Estimates, from a fitted model

For each compound: ML-estimated thermal conductivity λ [W/(m K)]; ML-estimated volume per atom [Å³ per atom]
Ca₂.₉₇Sr₀.₀₃Mo₂Si₃O₁₂ (space group Ia3̄d): 5.3 11.4
Lu₃O₁₂P₅: 3.80 14.2
Cd₀.₀₇Zn₀.₉₃Te: 5.6 28
La₁.₂₈Ba₀.₇₂NiO₄: 3.34 13.9
Ag₃TaS₃.₇₈Se₀.₂₂: 0.69 25
NdO₆Tm₃ (space group P2₁/m): 2.66 14.2
GdNaO₈W₂: 2.93 12.8
BiKSn: 1.98 38
Ag₁₅GePS₁₂: 0.294 20
Fe2Br3: 1.62 25
Zr₀.₇Ti₀.₃NiSb (space group F4̄3m): 5.5 17.9
BaEu₂O₆Pb: 2.62 15.2
K₀.₆Rb₀.₄F: 2.25 20
Zn3S: 16.0 17.6
AgBiOTe: 0.61 21
Ca2HgBi2: 8.5 30
P₀.₀₅₄₄Cu₀.₆₂₅₆Ag₀.₃InTe₂: 1.39 31
CaFHgP (space group P4/nmm): 1.72 18.6
GeNbNi: 10.5 14.2
ZnSnAs1.63P0.37: 2.56 25
AlCsLa₈O₂₆Ti₆: 1.76 12.8
BiI₀.₄Br₀.₆: 0.60 36
CsCuF₃: 1.28 17.0
AsH17C4S2N8O4: 1.38 10.2
SmAs2BrO4: 1.71 16.3
As4Au2O9: 2.82 15.1
TmSiBiO5 (space group Pbca): 1.90 13.1
Cs₀.₅Rb₀.₅Ag₂I₃: 0.137 39
GeIn₄Se₇: 0.92 27
PbPd₂S₃: 1.90 19.8
As₂BaSi: 2.74 27
Si₀.₉Y₀.₁O₁.₉₂₆: 4.30 13.1